Estimates, from a fitted model

For each compound: ML-estimated formation enthalpy [eV/atom]; ML-estimated volume per atom [Å³ per atom]
Th₂GaCr₃: -0.16 19.81
UGeO5: -2.65 14.78
Ce₂ThTl₆Cl₁₆: -1.92 30.1
Np0.03Cu5Y2.97S12: -1.06 19.38
HfPu (Cmcm): -0.13 24.0
ThHf₂O₆: -3.97 12.86
Th₀.₃₃Ce₀.₆₇O₂: -3.94 13.71
PrEuTh2B8O19: -3.22 11.27
Rb2NaPuCl6: -2.34 31.0
Rb4U2CrO11: -2.72 17.90
ThIr0.08Rh2.92: -0.64 17.54
CaO₄U: -3.44 13.30
plutonium diselenide (PuSe₂): -1.62 23.3
CaPuO3: -3.47 14.34
ThY₂O₅: -4.00 14.94
NiUO₄: -2.61 12.05
Li₂USe₄: -1.28 23.6
Y2.98Th0.02Fe5O12: -2.59 11.86
monoclinic protactinium pentafluoride (PaF₅) (No. 14): -3.86 15.28
Na₄PuO₅: -2.34 13.09
UCl₈O₈: -0.76 21.4
ThGe₂O₆: -2.71 13.15
ThCoSe₃: -1.28 21.9
tetragonal Rb₂W₀.₆U₀.₄O₄ (No. 139): -2.55 18.62
UZnO₄: -2.77 12.89
ThInRu₂: -0.40 19.25
Y₂.₉Th₀.₁Co₅O₁₂: -2.38 10.85
Pa2O5: -3.89 13.61
neptunium sesquitelluride (Np₂Te₃): -1.22 30.6
UFe3As5: -0.46 16.14
Th₇Pd₃: -0.52 27.6
Sc₂.₉₄Th₀.₀₆Mn₅Cl₁₂: -1.80 23.9